Output of a DFT surrogate for materials that may not exist (not calculations):

formula & symmetry & system & theory & remark & result \\
\hline
amorphous SiO$_{2}$/HfO$_{2}$ stack with an oxide layer whose cations are 75% vanadium and 25% lithium & - & - & ML-r2SCAN & a learned potential made the glass; this method failed a lab check; the HfO2 is largely crystalline & ΔV$_{th}$ -0.522 V \\
monolayer tin disulfide contacted by vanadium disulfide & - & - & ML-r2SCAN+rVV10 & - & unrelaxed work of adhesion 0.24 J m⁻² \\
HfW$_{2}$/c-BN(001) interface & - & - & ML-r2SCAN & - & γ$_{int}$ 3.41 J m⁻² \\
CaHf$_{2}$O$_{5}$(110) slab & C2/c & - & ML-r2SCAN & - & surface formation energy 1.24 J m⁻² \\
Ti$_{3}$Ga/AlGaSb$_{2}$(001) interface & - & - & ML-r2SCAN with HSE06 band edges & this method failed a lab check & E$_{c}$ − E$_{F}$ at the interface 0.51 eV \\
LiSc$_{3}$V$_{2}$(111) slab & Fd$\bar{3}$m & - & ML-r2SCAN & - & work function 3.08 eV \\
Sc5GeSe5 & C2/m & - & ML-r2SCAN+rVV10 & - & ΔH$_{f}$ -1.80 eV/atom \\
pyrochlore Pr$_{2}$Pt$_{2}$O$_{7}$ & - & temperature: 300 & ML-r2SCAN+rVV10 & - & isotopically pure average lattice thermal conductivity at room temperature (r2SCAN, BTE) 15.2 W/mK \\